Machine-learning estimates, not calculations

| Formula | Case | Theory | Binding energy associated with Ag_Hf(-3) + v_O(+2) → Ag_Hf–v_O(-1) [eV] |
|---|---|---|---|
| monoclinic HfO2 | Ag on Hf's site next to a vacancy of O | surrogate HSE06 | 2.68 |